Neural-network predictions for real and hypothetical materials.

ML-r2SCAN predicts that Al3Fe3Hf2Mo2Si2 (P6/mmm, No. 191) has a shear modulus of 101 GPa.

ML-r2SCAN predicts that CuGaLa (P-6m2, No. 187) has a shear modulus of 23.5 GPa.

ML-r2SCAN+rVV10 predicts that HfInMo6Pd6 (P42/mnm, No. 136) has a shear modulus of 92 GPa.

ML-r2SCAN gives CuInS6Si2 (Cc, No. 9) a shear modulus of 19.7 GPa.

ML-r2SCAN predicts that AuMn2Nb6Pt5Si2 (Amm2, No. 38) has a shear modulus of 87 GPa.

ML-r2SCAN+rVV10 gives AcBi3La12Sc4Te12 (C2/m, No. 12) a shear modulus of 28.8 GPa.

ML-r2SCAN predicts that SnSi15S32 (I-4) has a shear modulus of 13.0 GPa.

ML-r2SCAN gives PdSi9O20 (I-4) a shear modulus of 27.3 GPa.

ML-r2SCAN predicts that K4O5Pu (P-1, No. 2) has a shear modulus of 22.6 GPa.

ML-r2SCAN+rVV10 gives La5STe5 (C2/m, No. 12) a shear modulus of 26.5 GPa.

ML-r2SCAN predicts that Ni2Pt2Rh (Immm, No. 71) has a shear modulus of 93 GPa.

ML-r2SCAN gives O7SnTi3 (P21, No. 4) a shear modulus of 63 GPa.